Crystal  Theory  Unrelaxed work of separation W_sep [J/m²]
monolayer SnS2 on NiTe2  ML-r2SCAN+rVV10  0.28
Ir (111)/ZrNCl monolayer contact  ML-r2SCAN+rVV10  0.38
Au (100)/SnSe2 monolayer contact  ML-r2SCAN+rVV10  0.96
Ru (10-11)/phosphorene monolayer contact  ML-r2SCAN+rVV10  4.95
Pt (111)/GeSe monolayer contact  ML-r2SCAN+rVV10  2.17
Cr (100)/BiOI monolayer contact  ML-r2SCAN+rVV10  1.43
Sn (100)/MoSSe monolayer (S side down) contact  ML-r2SCAN+rVV10  0.44
Os (0001)/PdSe2 monolayer contact  ML-r2SCAN+rVV10  3.63